Crystal; Symmetry; System; Theory; Remark; Result
Cd(0001) on ZnTiO3(10−14) (ilmenite structure); -; -; ML-r2SCAN+rVV10; this method failed a lab check; work of separation 0.55 J/m²
Ba15CaSn8O32; Cm; -; ML-r²SCAN; -; mean electron effective mass 0.43 electron masses
Rh2P/InGaAs2(110) interface; -; -; ML-r²SCAN; -; interface energy 0.89 J/m²
Y3Si5 on AlN(000-1); -; -; ML-r2SCAN with HSE06 band edges; this method failed a lab check; electron barrier 2.04 eV
Sr8Sn7TeO24; P-1; Sn migration by the vacancy mechanism, charge: 2, path: the easiest; ML-r2SCAN+U on a learned potential's paths; -; migration barrier 3.07 eV
PbTi0.75Hf0.25O3/PbSnO3 heterostructure on a (001) SrTiO3 substrate; -; -; an ML model of a dielectric-dependent hybrid+SOC; this method failed a lab check; hole barrier from the first layer into the second 0.52 eV
V3Pt on AlN(000-1); -; -; ML-r2SCAN with HSE06 band edges; this method failed a lab check; electron barrier 2.28 eV
Sc4Mn3AlCu8; Pmmn; -; ML-r²SCAN; -; estimated band gap 0.00 eV